1. andalusite-type Al2SiO5(001)–Ru(0001) interface: ML-r2SCAN+rVV10 with HSE06 band edges φ_Bn 3.71 eV
2. β-Lu1.25In0.5Ga0.25O3/β-AlGa0.5In0.5O3, (−201) orientation, at the in-plane lattice constant of β-Ga2O3: an ML model of a dielectric-dependent hybrid+SOC (remark: this method failed a lab check) conduction band lineup (second layer measured from the first layer) -0.49 eV